Approximate values from a learned model for real and hypothetical materials

With ML-r2SCAN meta-GGA, we obtain for the (100) surface of Mo3As7 (Im-3m) a vacuum work function of 4.81 eV.
Calculations on the Co4Zn5 (001) surface (Immm) with ML-r2SCAN meta-GGA yield a vacuum work function of 4.22 eV.
Calculations on cubic TiRu(110) on tetragonal CuAlSe2(101) with ML-r2SCAN+rVV10 with HSE06 band edges (remark: this method failed a lab check) yield a barrier height ΦBn of 1.05 eV.
With ML-r2SCAN+rVV10, we obtain for Li2AgTbBr6 (C2) an effective mass (holes) of 1.93 mₑ.
Calculations on a dilute Sb impurity in fcc Ni with ML-r2SCAN meta-GGA yield an enthalpy of dissolution of the solute from its elemental form of 0.03 eV.
Calculations on β-In0.25Ga1.75O3/β-Al0.25In0.25Ga1.5O3 on β-AlGaO3(−201) with an ML model of a dielectric-dependent hybrid+SOC (remark: this method failed a lab check) yield a band offset CBM(β-Al0.25In0.25Ga1.5O3) − CBM(β-In0.25Ga1.75O3) of 0.16 eV.
With ML-r2SCAN meta-GGA, we obtain for Sr4Cd4PdPt3 (C2/m) a resistivity ρ at 300 K of 23.5 μΩ·cm.
Calculations on a neutral aluminum vacancy (VAl) in La2MgCu4Al3 (P-4m2) (under aluminum-rich conditions) with ML-r2SCAN meta-GGA yield an E_form of 1.80 eV.
With ML-r2SCAN with HSE06 band edges, we obtain for O on As's site in Mg2Si2As3P (C2) (remark: further charges may be stable) a (0/-) thermodynamic transition level above the valence band edge of 1.11 eV.
Calculations on AgLaSe2 (R-3m) with ML-r2SCAN meta-GGA yield a formation energy of -1.44 eV atom⁻¹.
Calculations on MgZn3TeS3 (Cm) with ML-HSE06 hybrid DFT yield an estimated energy band gap of 2.81 eV.
With ML-RPBE, we obtain for the YScPt4Ga2 (40-41) surface (P-6m2) a RPBE adsorption energy of N of -0.12 eV.